Estimates, from a fitted model

For each compound: ML-estimated elastic stiffness c_33 [GPa]; ML-estimated incompressibility [GPa]
AlLiS₂ (space group I4̄2d): 69 53
KLiO₄Se: 56 28
B₆Ca₁₃H₈N₁₂: 101 65
AgCr₂K₃O₈ (space group P3̄m1): 57 34
CuNbO₂ (space group R3̄m): 350 150
CeMg₂Ru₂: 133 90
MoS1.88Se0.12: 56 56
LuSi2Ni2: 249 150